Estimated by a model fitted to DFT

Pm-3m HoRh(110) on C2/m MgV2O6(001) by estimated r2SCAN+rVV10 (remark: this method failed a lab check: work of separation) -> W_sep 2.1 J m⁻²
Bi2O2S(021)/Ba2NF(0001) junction by estimated r2SCAN+rVV10 -> W_sep 0.6 J m⁻²
Pnma BaH2(001) on P4/nmm AcOBr(001) by estimated r2SCAN+rVV10 -> W_sep 0.2 J m⁻²
P63/mmc Hf2S(0001) on I41/amd Sn(101) by estimated r2SCAN+rVV10 -> W_sep 3.3 J m⁻²
ZnAl2Se4(001)/CaGeN2(001) junction by estimated r2SCAN+rVV10 -> W_sep 1.4 J m⁻²
Ni2B(101)/SmRh(100) junction by estimated r2SCAN+rVV10 -> W_sep 4.1 J m⁻²
FeRh(100)/Zr2Ni(211) junction by estimated r2SCAN+rVV10 -> W_sep 4.1 J m⁻²
Fm-3m HfB12(100) on P4132 Nb3Al2C(100) by estimated r2SCAN+rVV10 -> W_sep 4.4 J m⁻²
MgF2(101)/Sr3P2O8(0001) junction by estimated r2SCAN+rVV10 -> W_sep 0.6 J m⁻²
TaMoN(001)/fcc Co(100) junction by estimated r2SCAN+rVV10 -> W_sep 2.6 J m⁻²
Al(100)/Hf3Te2(001) junction by estimated r2SCAN+rVV10 -> W_sep 0.4 J m⁻²
TiGa3(001)/RbF(100) junction by estimated r2SCAN+rVV10 (remark: this method failed a lab check: work of separation) -> W_sep 0.5 J m⁻²